Rough figures, taken from calculations and perturbed at random.

Entry for migration of the N(O)–V(O) pair in monoclinic aluminum oxide (Al2O3) (C2/m, θ-phase, 1+ charge state): approximate HSE06 energy at the top of the highest solute-atom jump = 2.3 eV.
The energy at the top of the highest solute-atom jump for migration of the O(F)–V(F) pair in cubic calcium fluoride (CaF2) (Fm-3m, fluorite-type, neutral charge state), according to approximate HSE06, is 1.08 eV.
The approximate r2SCAN prediction for the energy at the top of the highest solute-atom jump of migration of the Ta(Al)–V(Al) pair in cubic aluminum (Al) (Fm-3m, fcc) is 2.3 eV.
The approximate HSE06 data give the energy at the top of the highest solute-atom jump for Zr migration by the vacancy mechanism in AlAs (F-43m, zinc-blende, on Al's site, paired with a vacancy of Al, charge -2) as about 0.0 eV.
[approximate HSE06] The energy at the top of the highest solute-atom jump for N migration by the vacancy mechanism in GaAs (F-43m, zinc-blende, on As's site, paired with a vacancy of As, charge -1) (remark: The lowest form's or the saddle's largest moves, in the smaller cell and then in HSE06, add up to over 0.8 Å, so HSE06's value is less sure) is 2.1 eV.
Within approximate r2SCAN, the energy at the top of the highest solute-atom jump for migration of the Ge(Rh)–V(Rh) pair in cubic rhodium metal (Rh) (Fm-3m, fcc) comes to about 0.25 eV.
We consider migration of the N(Si)–V(Si) pair in cubic silicon (Si) (Fd-3m, diamond-cubic, neutral charge state, unpaired electrons: 1) (remark: The program warned of excitonic_instability at the lowest form or on the highest hop, so an electronic state may not be the lowest), for which the approximate HSE06 energy at the top of the highest solute-atom jump is about 3.0 eV.
Result for migration of the Ca(Al)–V(Al) pair in hexagonal aluminum nitride (AlN) (P63mc, wurtzite, 4- charge state) (remark: The guest and the vacancy have formal charges of one sign, so they may repel, and be kept together only by the definition), approximate r2SCAN level, energy at the top of the highest solute-atom jump: 0.6 eV.
